# Machine-learning estimates for known or invented materials (not first-principles results)

We ran ML-DD-r2SCANH with spin-orbit coupling on BaNa3Zn3Ga3O10 in R3 and found that its predicted bandgap is 5.37 eV.

When NaO in R32 is calculated with ML-HSE, the predicted bandgap is 4.18 eV.

We ran ML-HSE on HfSi7O16 in Fmmm and found that its predicted bandgap is 6.76 eV.

We ran ML-HSE on Li6PoO5 in Cmcm and found that its predicted bandgap is 3.47 eV.

When LiHf2Se4 in Fd-3m is calculated with ML-HSE, the predicted bandgap is 0.00 eV.

We ran ML-GW (G0W0@r2SCAN) on InSbS4 in I-4 and found that its predicted bandgap is 3.18 eV.

We ran ML-HSE on Np3Fe4CoI6Br18 in P21/m and found that its predicted bandgap is 2.00 eV.

We ran ML-GW (G0W0@r2SCAN) on MgHg2Te3 in Imm2 and found that its predicted bandgap is 1.05 eV.